Values estimated by a neural network for real and hypothetical materials

* monolayer GaTe on TiS2: ML-r2SCAN+rVV10 work per unit area to rigidly separate the interface 0.24 J m⁻²
* monolayer SnSe2 on Fe(110): ML-r2SCAN+rVV10 work per unit area to rigidly separate the interface 5.06 J m⁻²
* Td-MoTe$_2$ contact to 1L tungsten diselenide: ML-r2SCAN+rVV10 work per unit area to rigidly separate the interface 0.27 J m⁻²